Estimated by a model fitted to DFT

SrMg(100) [Pm3̄m] grown on Ti₂C(100) [Fd3̄m] was studied in surrogate r2SCAN+rVV10, where its ideal work of separation (W_sep) equals 1.9 J m-2. P-3m1 TiSe2(0001) on Fm-3m Rb2Se(111) was studied in surrogate r2SCAN+rVV10 (remark: this method failed a lab check: work of separation), where its ideal work of separation (W_sep) equals 0.3 J m-2. Fm-3m Pd(111) on Ibam Ba2ZnAs2(110) was studied in surrogate r2SCAN+rVV10 (remark: this method failed a lab check: work of separation), where its ideal work of separation (W_sep) equals 1.6 J m-2. Fe₃Al(100) [Fm3̄m] grown on MgGeAs₂(110) [I4̄2d] was studied in surrogate r2SCAN+rVV10 (remark: this method failed a lab check: work of separation), where its ideal work of separation (W_sep) equals 2.3 J m-2.